Calculated results with some random noise added

Compound  Symmetry  Case  Theory  Remark  Result
2H-MoS$_2$  -  Se-F pair ($\mathrm{Se_{S}}$–$\mathrm{F_{S}}$)  approximate HSE06  F_S–Se_S(-1) has its parts in two layers  binding energy (positive if they attract) (F_S(-1) + Se_S(0) → F_S–Se_S(-1)) 0.58 eV
zinc-blende Si$_{0.5}$Ge$_{0.5}$  F-43m, no. 216  O-C pair ($\mathrm{O_{i}}$–$\mathrm{C_{Si}}$), long-range-ordered alloy  approximate HSE06  C_Si–O_i(0) can rearrange into a lower defect; C_Si(0) can rearrange into a lower defect  binding energy (positive if they attract) (Fermi level at mid-gap) 0.38 eV
sinoite (Si$_2$N$_2$O)  -  H-O pair ($\mathrm{H_{i}}$–$\mathrm{O_{N}}$)  approximate HSE06  -  binding energy (positive if they attract) (between neutral defects) 3.84 eV
CdTe  -  H-Ag pair ($\mathrm{H_{i}}$–$\mathrm{Ag_{Cd}}$)  approximate HSE06  -  binding energy (positive if they attract) (Ag_Cd(-1) + H_i(+1) → Ag_Cd–H_i(0)) 0.99 eV
beta-Ga2O3  C2/m  C on O's site next to Fe on Ga's site  approximate HSE06  -  binding energy (positive if they attract) (C_O(+3) + Fe_Ga(0) → C_O–Fe_Ga(+3)) 0.75 eV
monoclinic HfO$_2$  P2$_1$/c, no. 14  Ta-Lu pair ($\mathrm{Ta_{Hf}}$–$\mathrm{Lu_{Hf}}$)  approximate HSE06  -  binding energy (positive if they attract) (Lu_Hf(-1) + Ta_Hf(+1) → Lu_Hf–Ta_Hf(0)) 0.57 eV
MgO  -  Sc-Li pair ($\mathrm{Sc_{Mg}}$–$\mathrm{Li_{Mg}}$)  approximate HSE06  -  binding energy (positive if they attract) (between neutral defects) 6.77 eV
4H-SiC  -  N-C pair ($\mathrm{N_{C}}$–$\mathrm{C_{Si}}$)  approximate HSE06  -  binding energy (positive if they attract) (Fermi level at the valence band's top) 0.05 eV
cuprite (Cu$_2$O)  -  copper divacancy ($\mathrm{V_{Cu}}$–$\mathrm{V_{Cu}}$)  approximate HSE06  -  binding energy (positive if they attract) (v_Cu(-1) + v_Cu(-1) → v_Cu–v_Cu(-2)) -0.36 eV
beta-Si3N4  P63/m  Hf on Si's site next to O on N's site  approximate HSE06  -  binding energy (positive if they attract) (Hf_Si(0) + O_N(+1) → Hf_Si–O_N(+1)) 0.51 eV
α-Al2O3  R-3c  Si on Al's site next to Zn on Al's site  approximate HSE06  -  binding energy (positive if they attract) (Si_Al(+1) + Zn_Al(-1) → Si_Al–Zn_Al(0)) 0.22 eV
diamond cubic Si  Fd-3m  In on Si's site next to In on Si's site  approximate HSE06  -  binding energy (positive if they attract) (between neutral defects) 1.08 eV